Estimates from a network trained on simulations (not simulated directly):

With ML-r²SCAN+D3, we obtain for non-crystalline silicon-arsenic (17 at.% Si and 83 at.% As) (remark: a learned potential made the glass) a form. energy of -0.07 eV per atom.